Machine-learning estimates, not calculations

* orthorhombic Ba2ZnSb2 (011) on an orthorhombic ZnAs (100) substrate: ML-predicted r2SCAN+rVV10 work of interfacial separation 0.8 J/m2
* trigonal V6C5 (0001) on a hexagonal Zr (0001) substrate: ML-predicted r2SCAN+rVV10 work of interfacial separation 5.3 J/m2
* cubic La (111) on an orthorhombic ZrSi2 (010) substrate: ML-predicted r2SCAN+rVV10 work of interfacial separation 3.3 J/m2
* Pm-3m RuAl(111) on Fm-3m CoSi2(111): ML-predicted r2SCAN+rVV10 work of interfacial separation 4.7 J/m2
* cubic ThRh3 (100) on a cubic Li3Sb (100) substrate: ML-predicted r2SCAN+rVV10 (remark: this method failed a lab check: work of separation) work of interfacial separation 2.7 J/m2
* Pnma PtSi(101) on Fm-3m Co2MnSi(110): ML-predicted r2SCAN+rVV10 work of interfacial separation 3.3 J/m2
* cubic ErSb (100) on a cubic Fe (100) substrate: ML-predicted r2SCAN+rVV10 work of interfacial separation 2.1 J/m2
* cubic TbHg (110) on a trigonal Ta2N (0001) substrate: ML-predicted r2SCAN+rVV10 work of interfacial separation 3.4 J/m2
* cubic Li (100) on a cubic MgPd (110) substrate: ML-predicted r2SCAN+rVV10 work of interfacial separation 1.6 J/m2
* trigonal Ta2N (10-10) on a rhombohedral BiI3 (01-12) substrate: ML-predicted r2SCAN+rVV10 (remark: this method failed a lab check: work of separation) work of interfacial separation 2.1 J/m2
* cubic HoTl (100) on a cubic Ca2Ta2O7 (100) substrate: ML-predicted r2SCAN+rVV10 (remark: this method failed a lab check: work of separation) work of interfacial separation 2.6 J/m2
* Fm-3m Ni(110) on Pm-3m RuAl(110): ML-predicted r2SCAN+rVV10 work of interfacial separation 4.5 J/m2